# Surrogate-model predictions for real and hypothetical materials

SrSi2O5 (space group C2/c); ML-r2SCAN; highest phonon frequency: 1156 cm-1
VPt2 (space group No. 71); ML-r2SCAN; highest phonon frequency: 264 cm-1
CsKNb2As4O16 (space group C2); ML-r2SCAN; highest phonon frequency: 1014 cm-1
Sr2HOBr (space group No. 156); ML-r²SCAN+rVV10; highest phonon frequency: 1028 cm-1
RaTi2N4 (space group Fddd); ML-r2SCAN; highest phonon frequency: 980 cm-1
Nb2NSe2 (space group No. 166); ML-r²SCAN+rVV10; highest phonon frequency: 619 cm-1
GdMgIrO6 (space group No. 4); ML-r2SCAN; highest phonon frequency: 783 cm-1
BaS3BrF25 (space group No. 129); ML-r²SCAN+rVV10; highest phonon frequency: 964 cm-1
Na7LiLa16As8O48 (space group No. 166); ML-r2SCAN; highest phonon frequency: 803 cm-1
yttrium borate (space group No. 15); ML-r2SCAN; highest phonon frequency: 1235 cm-1
AgIrF6 (space group No. 148); ML-r2SCAN; highest phonon frequency: 655 cm-1
Sr6YGa(LaO3)6 (space group R-3); ML-r2SCAN; highest phonon frequency: 597 cm-1
Ba2Mn7P9S27 (space group P4mm); ML-r²SCAN+rVV10; highest phonon frequency: 625 cm-1
manganese chloride (space group No. 166); ML-r²SCAN+U+rVV10; highest phonon frequency: 292 cm-1
NiNb3S6 (space group No. 148); ML-r2SCAN; highest phonon frequency: 404 cm-1
Tb4YSe7 (space group No. 148); ML-r2SCAN; highest phonon frequency: 222 cm-1